A fitted model's guesses (not simulated directly):

When La3ScSi8 (P-4m2, tetragonal) is calculated with ML-r2SCAN, the predicted band gap is 0.00 eV.

We ran ML-r2SCAN on GaTa in contact with a-HfSiO4 (remark: a learned potential made the glass) and found that its unrelaxed work of separation is 0.60 J/m².